Calculated results with some random noise added

[approximate HSE06] silicon, Au at a Si site beside Al substituting for Si: transition level above valence band (-1/-2) = 1.11 eV
[approximate HSE06] ZB GaAs, nearest-neighbour pair of Mg substituting for Ga and an interstitial H atom: ε(0/-2) above the valence band maximum = 1.21 eV
[approximate HSE06] wurtzite GaN (P63mc), Fe_Ga substitution: 0/-1 thermodynamic level (from VBM) = 2.58 eV
[approximate HSE06] α-Al2O3 (R-3c), La on Al's site next to Zr on Al's site: transition level above valence band (+1/0) = 5.91 eV